Surrogate-model predictions

According to ML-predicted hybrid DFT (HSE06), the Be_Hf-Nb_Hf associate in baddeleyite-type HfO₂ has a binding energy (positive if they attract) (Fermi level at the host's own trapped hole's level) of 0.04 eV.